Rough figures, taken from calculations and perturbed at random

Within approximate HSE06, interstitial Ni diffusion in SnO2 [P42/mnm] (rutile, charge +2, unpaired electrons: 2) (remark: By the program's test, r2SCAN's top is a crossing of two electronic states, and not a smooth saddle) is found to have a migration enthalpy (along [0 0 1]) of 0.75 eV.

Within approximate HSE06, P on Si's site next to a vacancy of O in α-quartz SiO2 (remark: P_Si–v_O(-3) is lower with its parts further apart; P_Si–v_O(-3) may not be converged; at or just beyond a band edge in HSE06) is found to have a ε(-1/-3) − E_V of 8.35 eV.

Be replacing a C atom next to a Be atom occupying a C site in diamond was studied in approximate HSE06, where its binding energy (positive if they attract) (Fermi level at mid-gap) equals 1.44 eV.

Within approximate HSE06, Hf substituting for Y next to a missing O atom in bixbyite Y2O3 is found to have a fixed-charge binding energy for Hf_Y(+1) + v_O(+1) → Hf_Y–v_O(+2) of -0.17 eV.

Within approximate HSE06, a single Sn atom replacing Hf and interstitial Li side by side in monoclinic HfO2 [P21/c] is found to have a pair binding energy at total charge -1 of 1.1 eV.

Mobile interstitial Co in charge state +1 in BAs (zinc-blende, unpaired electrons: 2) was studied in approximate r2SCAN, where its migration barrier (in all three dimensions) equals 2.2 eV.

Within approximate HSE06, a complex of hafnium on the aluminum site and a missing aluminum atom in θ-Al2O3 (remark: v_Al(-3) may not be converged) is found to have a complex binding energy with E_F at mid-gap of 1.65 eV.

Within approximate hybrid DFT (HSE06), interstitial vanadium diffusion in gallium(III) arsenide [#216] (zinc-blende, charge state +2, unpaired electrons: 3) is found to have a migration barrier (in all three dimensions) of 1.24 eV.